a-Co85B8Fe7 | ML-r²SCAN (remark: a learned potential made the glass; the modulus is about 15% above a fully relaxed glass's) | tensile modulus 159 GPa
melt-quenched amorphous 60.1TiO2-27.3Ta2O5-12.6Al2O3 (mol%) | ML-r²SCAN+rVV10 (remark: a learned potential made the glass) | tensile modulus 107 GPa
a-Fe73B23Ta4 | ML-r²SCAN (remark: a learned potential made the glass; the modulus is about 15% above a fully relaxed glass's) | tensile modulus 184 GPa
amorphous N73Ti27 oxide | ML-r²SCAN+rVV10 (remark: a learned potential made the glass) | tensile modulus 47.5 GPa
melt-quenched amorphous As30Sb29Se17Te24 | ML-r²SCAN+rVV10 (remark: a learned potential made the glass) | tensile modulus 22.3 GPa
melt-quenched amorphous 87.4SnO2-5.3Al2O3-7.4ZnO (mol%) | ML-r²SCAN+rVV10 (remark: a learned potential made the glass) | tensile modulus 131 GPa
melt-quenched amorphous 40.9La2O3-30.3ZrO2-10.6Al2O3-18.2HfO2 (mol%) | ML-r²SCAN+rVV10 (remark: a learned potential made the glass) | tensile modulus 100 GPa
melt-quenched amorphous 50ZrO2-50GeO2 (mol%) | ML-r²SCAN+rVV10 (remark: a learned potential made the glass) | tensile modulus 97 GPa
melt-quenched amorphous 50.8Nb2O5-24.2GeO2-10.5La2O3-14.5HfO2 (mol%) | ML-r²SCAN+rVV10 (remark: a learned potential made the glass) | tensile modulus 74 GPa
melt-quenched amorphous 54SiO2-21CaO-15MgO-10ZrO2 (mol%) | ML-r²SCAN+rVV10 (remark: a learned potential made the glass) | tensile modulus 81 GPa
a-Co83Nb11Mo6 | ML-r²SCAN (remark: a learned potential made the glass; the modulus is about 15% above a fully relaxed glass's) | tensile modulus 161 GPa
melt-quenched amorphous 59.3In2O3-18.5Al2O3-14.8SiO2-7.4Ga2O3 (mol%) | ML-r²SCAN+rVV10 (remark: a learned potential made the glass) | tensile modulus 109 GPa
a-Co71Zn14Ir15 | ML-r²SCAN (remark: a learned potential made the glass; the modulus is about 15% above a fully relaxed glass's) | tensile modulus 146 GPa
melt-quenched amorphous 79Ta2O5-12Al2O3-9La2O3 (mol%) | ML-r²SCAN+rVV10 (remark: a learned potential made the glass) | tensile modulus 90 GPa
amorphous Ta66Ge24Si10 oxide | ML-r²SCAN+rVV10 (remark: a learned potential made the glass) | tensile modulus 81 GPa
melt-quenched amorphous 69.5ZnO-25.3GeO2-5.3In2O3 (mol%) | ML-r²SCAN+rVV10 (remark: a learned potential made the glass) | tensile modulus 87 GPa